Neural-network predictions:

At the ML-DFT (r2SCAN) level, amorphous Al₃₁Co₂₆P₂₂Pd₂₁ (remark: a learned potential made the glass) shows a per-atom formation energy of -0.43 eV per atom.
According to ML-r2SCAN+rVV10, amorphous Te₃₄Ge₂₆Se₂₄Sb₁₆ (remark: a learned potential made the glass) has a per-atom formation energy of -0.04 eV per atom.
At the ML-DFT (r2SCAN) level, amorphous Co₆₀Ta₁₈Fe₁₃C₉ (remark: a learned potential made the glass) shows a per-atom formation energy of 0.10 eV per atom.
According to ML-r2SCAN+rVV10, amorphous HfO₂-ZrO₂-Al₂O₃-TiO₂ (28.4 mol% ZrO₂, 13.6 mol% Al₂O₃ and 8 mol% TiO₂, balance HfO₂) (remark: a learned potential made the glass) has a per-atom formation energy of -3.57 eV per atom.
According to ML-DFT (r2SCAN), amorphous Fe₆₁Al₂₁Co₁₈ (remark: a learned potential made the glass) has a per-atom formation energy of -0.04 eV per atom.
According to ML-r2SCAN+rVV10, amorphous HfO₂-Al₂O₃-ZrO₂ (36.4 mol% ZrO₂ and 21.2 mol% Al₂O₃, balance HfO₂) (remark: a learned potential made the glass) has a per-atom formation energy of -3.55 eV per atom.
At the ML-r2SCAN+rVV10 level, amorphous La65Hf35 oxide (remark: a learned potential made the glass) shows a per-atom formation energy of -3.74 eV per atom.
According to ML-r2SCAN+rVV10, amorphous Nb₂O₅-Ta₂O₅-HfO₂ (37.4 mol% HfO₂ and 21.1 mol% Ta₂O₅, balance Nb₂O₅) (remark: a learned potential made the glass) has a per-atom formation energy of -3.06 eV per atom.
At the ML-r2SCAN+rVV10 level, amorphous Te₆₀Si₂₅Ge₁₅ (remark: a learned potential made the glass) shows a per-atom formation energy of 0.05 eV per atom.
At the ML-r2SCAN+rVV10 level, amorphous Si₄₀H₃₀Zr₁₇Ta₁₃ (ρ = 2.011 g/cm³) (remark: a learned potential made the glass) shows a per-atom formation energy of -0.16 eV per atom.
At the ML-r2SCAN+rVV10 level, amorphous Al₂O₃-B₂O₃ (39 mol% B₂O₃, balance Al₂O₃) (remark: a learned potential made the glass) shows a per-atom formation energy of -2.94 eV per atom.
At the ML-r2SCAN+rVV10 level, amorphous Hf₀.₆₄La₀.₃₆O₁.₅₆N₀.₁₇ (remark: a learned potential made the glass) shows a per-atom formation energy of -3.54 eV per atom.
According to ML-r2SCAN+rVV10, amorphous Se₄₅Ge₃₉As₁₆ (remark: a learned potential made the glass) has a per-atom formation energy of -0.09 eV per atom.
According to ML-r2SCAN+rVV10, amorphous B40H60 at 1.738 g/cm³ (remark: a learned potential made the glass) has a per-atom formation energy of -0.16 eV per atom.
According to ML-DFT (r2SCAN), amorphous Fe₅₃Zr₂₈N₁₉ (remark: a learned potential made the glass) has a per-atom formation energy of -0.38 eV per atom.
According to ML-r2SCAN+rVV10, amorphous Si₀.₂₅C₀.₅₉H₀.₁₆ (ρ = 2.070 g/cm³) (remark: a learned potential made the glass) has a per-atom formation energy of 0.37 eV per atom.
At the ML-r2SCAN+rVV10 level, amorphous Si₀.₈₄La₀.₁B₀.₀₆O₁.₂₆N₀.₄₄ (remark: a learned potential made the glass) shows a per-atom formation energy of -2.46 eV per atom.
According to ML-r2SCAN+rVV10, amorphous P₂O₅-PbO-ZnO (35.4 mol% PbO and 28.6 mol% ZnO, balance P₂O₅) (remark: a learned potential made the glass) has a per-atom formation energy of -2.14 eV per atom.
At the ML-DFT (r2SCAN) level, amorphous W₆₃P₂₃Co₁₄ (remark: a learned potential made the glass) shows a per-atom formation energy of 0.09 eV per atom.
According to ML-r2SCAN+rVV10, amorphous GeO₂-Ga₂O₃-SnO₂-WO₃ (26.9 mol% SnO₂, 17 mol% Ga₂O₃ and 16.4 mol% WO₃, balance GeO₂) (remark: a learned potential made the glass) has a per-atom formation energy of -1.84 eV per atom.
According to ML-r2SCAN+rVV10, amorphous C₆₆Fe₂₀N₁₄ (ρ = 2.801 g/cm³) (remark: a learned potential made the glass) has a per-atom formation energy of 0.36 eV per atom.
According to ML-r2SCAN+rVV10, amorphous ZrO₂-TiO₂-Ta₂O₅ (25.5 mol% TiO₂ and 6.4 mol% Ta₂O₅, balance ZrO₂) (remark: a learned potential made the glass) has a per-atom formation energy of -3.50 eV per atom.
At the ML-r2SCAN+rVV10 level, amorphous P₂O₅/B₂O₃-doped SiO₂ (13.5 mol% P₂O₅ and 3.5 mol% B₂O₃) (remark: a learned potential made the glass) shows a per-atom formation energy of -2.76 eV per atom.
At the ML-r2SCAN+rVV10 level, amorphous La₃₇S₃₅Sb₂₈ (remark: a learned potential made the glass) shows a per-atom formation energy of -1.46 eV per atom.